* amorphous hafnium tellurium barium oxide (Te/(Hf+Te+Ba) = 0.15, Ba/(Hf+Te+Ba) = 0.07): ML-r2SCAN+rVV10 (remark: a learned potential made the glass) average nearest-neighbor bond length 2.165 Å
* CuTl2SnAs4 in I-42m: ML-r2SCAN+rVV10 Debye temp. (from avg. phonon frequency) 247 K
* cubic Sr₂RuH₆ in Fm-3m: ML-r2SCAN predicted change in band gap per unit volumetric strain -0.88 eV
* monoclinic Ba₅N₂Se₂ in C2/m, at T = 300 K: ML-r2SCAN+rVV10 phonon thermal conductivity for a grain size of 100 nm 0.80 W m-1 K-1
* W2Si2O7 in C2/m: ML-r2SCAN+rVV10 magnetization M 0.000 μB per atom
* monoclinic RaZn₂Cl₆ in C2/m: ML-r2SCAN+rVV10 shifted to the HSE06 gap photovoltaic efficiency limit of a 0.5 μm film from direct optical transitions 0.0 %
* triclinic S₁₄H₁₄Br₄O₄ in P-1: ML-r2SCAN r2SCAN E_g w/o SOC 2.19 eV
* rhombohedral In₈AgBiSb in R32: ML-r2SCAN mean atomic volume 27.8 Å^3/atom
* tetragonal TiNi₅Zn₂ in I4/mmm: ML-r2SCAN stiffness coefficient c33 238 GPa
* orthorhombic Cu₂GeSiTe₄ in Fmm2: ML-r2SCAN+rVV10 solar absorptance of an opaque sample 62.8 %
* MnBi(10-10)/Ca₃VN₃(100): ML-r2SCAN+rVV10 interface dipole 2.40 eV
* monoclinic Sr₂SiSe₄ in P2₁/m: ML-r2SCAN+rVV10 splitting between the lowest and second-lowest conduction bands 0.26 eV
* CoSi₂(110)/trigonal Si₃N₄(10-10): ML-r2SCAN+rVV10 interface dipole 0.08 eV
* orthorhombic WRhPd in Ama2, v_Rh⁰: ML-r2SCAN vacancy-induced change in total magnetic moment -0.002 μ_B
* monoclinic Fr₃CeF₆ in C2/m: ML-r2SCAN+U+rVV10 shifted to the HSE06 gap long-wavelength refractive index 1.520
* orthorhombic Sc₂TiSi in Immm: ML-r2SCAN minimum plasma frequency 1.70 eV